# Properties predicted by machine learning for materials that may not exist (not simulated directly)

With ML-r2SCAN meta-GGA, we obtain for tetragonal Cr7 Ga4 Mn4 Pd1 (P4mm, no. 99) a predicted band gap of 0.00 eV.
With ML-r2SCAN+U+rVV10, we obtain for triclinic Cl4 N1 U1 (P-1, no. 2) a predicted band gap of 1.77 eV.
With ML-r2SCAN with HSE06 band edges, we obtain for a native As interstitial in trigonal As2 Ca1 O6 (P-31m, no. 162) (remark: further charges may be stable) a transition level above valence band (+1/0) of 4.75 eV.
Calculations on La0.5Bi0.5InO3/PbSnO3 on SrTiO3(001) with an ML model of a dielectric-dependent hybrid+SOC (remark: this method failed a lab check) yield an electron barrier from the first layer into the second of -1.08 eV.
With ML-r2SCAN+rVV10, we obtain for amorphous (SrO)<sub>0.62</sub>(HfO<sub>2</sub>)<sub>0.38</sub> (remark: a learned potential made the glass) a formation energy of -3.41 eV/atom.
Calculations on monoclinic Ag1 Al1 Ca3 P2 Se2 (P2/m, no. 10) with ML-HSE06 hybrid DFT yield a predicted band gap of 1.36 eV.
With ML-r2SCAN meta-GGA, we obtain for orthorhombic C1 Ir1 Na2 (Imm2, no. 44) a formation energy of 0.03 eV/atom.
With ML-r2SCAN meta-GGA, we obtain for CaSnF6 (R-3m) a mean electron effective mass of 0.70 m_e.
With ML-r2SCAN meta-GGA, we obtain for rhombohedral Ba4 O3 Si1 (R-3m, no. 166) a phonon-limited resistivity at 300 K of 105 μΩ cm.
With ML-HSE06 hybrid DFT, we obtain for monoclinic Hf1 Na3 Nb1 O12 Si3 (Cc, no. 9) (remark: without LO-TO splitting) a highest zone-center phonon frequency of 1132 cm-1.
With ML-r2SCAN on a learned potential's paths, we obtain for Vac<sub>Ir</sub> migration in cubic In3 Ir2 La1 Rh6 (Pm-3m, no. 221) (path: the easiest) a migration barrier of 2.22 eV.
With ML-r2SCAN meta-GGA, we obtain for tetragonal Al1 Fe3 Mn4 (P4/mmm, no. 123) a bulk modulus of 112 GPa.